Machine-learning estimates, not calculations

## C-type Y2O3, complex of the Mg_Y substitutional defect and Hf on the Y sublattice at nearest-neighbour separation
ML-predicted HSE06 results
remark: shallow levels aren't counted
depth of the 0/-1 level below the CBM: 0.26 eV

## zinc-blende CdTe, Mn atom at an interstitial site beside Ag replacing a Cd atom
ML-HSE06 results
remark: shallow levels aren't counted
transition level above valence band (+1/0): 0.69 eV

## silicon, nearest-neighbour pair of Ag on the Si sublattice and the Fe interstitial
ML-estimated HSE06 results
binding energy (positive if they attract) (Ag_Si(0) + Fe_i(0) → Ag_Si–Fe_i(0)): 1.07 eV

## cubic diamond (C), Ni_i interstitial beside a Co atom at an interstitial site
estimated HSE06 results
reaction energy gain for Co_i(+1) + Ni_i(0) → Co_i–Ni_i(+1): 0.65 eV

## rhombohedral LaAlO3 in R-3c, Ag on Al's site next to interstitial H
surrogate HSE06 results
remark: shallow levels aren't counted
ε(+2/+1) referenced to the valence band edge: 0.12 eV

## zircon-type ZrSiO4, Si vacancy beside a Fe_Zr substitution
ML-HSE06 results
remark: shallow levels aren't counted
-5/-6 level relative to the VBM: 5.53 eV

## BeO in P63mc, Sb interstitial, q = -1, wurtzite
ML-r2SCAN results
migration barrier: 1.5 eV

## HfZrO4 in Pc, complex of substitutional Y on the Hf site and Zr occupying one O site at nearest-neighbour separation, an ordered alloy
surrogate HSE06 results
binding energy in the neutral charge state: 3.62 eV

## monoclinic HfO2, nearest-neighbor pair of a Na_i interstitial and molybdenum on the hafnium site
ML-HSE06 results
binding energy of the complex formed via Mo_Hf(-3) + Na_i(0) → Mo_Hf–Na_i(-3): 1.11 eV

## α-Al2O3, nearest-neighbour pair of the Be-on-Al substitution and N occupying one O site
surrogate HSE06 results
energy gain upon Be_Al(0) + N_O(+3) → Be_Al–N_O(+3): 2.78 eV

## 4H-SiC in P63mc, nearest-neighbor pair of a Ge atom occupying a C site and Be substituting for Si
ML-estimated HSE06 results
remark: shallow levels aren't counted
-1/-2 level relative to the VBM: 2.05 eV

## tetragonal SrTiO3, first-neighbour pair formed by Si at a site normally held by Ti and the Mg_Ti substitutional defect
ML-HSE06 results
complex binding energy, Mg_Ti(0) + Si_Ti(0) → Mg_Ti–Si_Ti(0): 0.29 eV

## cuprite (Cu2O), single O vacancy adjacent to La occupying one Cu site
ML-estimated HSE06 results
remark: shallow levels aren't counted
+2/+1 charge-state transition energy above the VBM: 1.18 eV

## fluorite-type NiSi2, vacancy-assisted Sn on Ni sites (with V_Ni)
ML-predicted r2SCAN results
migration barrier: 3.53 eV

## bixbyite Sc2O3, Re(Sc) diffusing via V(Sc) in the +1 charge state
estimated HSE06 results
rate-limiting migration barrier: 3.51 eV

## LiTaO3, diffusing Pd interstitials with charge 0, rhombohedral
ML-predicted r2SCAN results
migration energy: 0.64 eV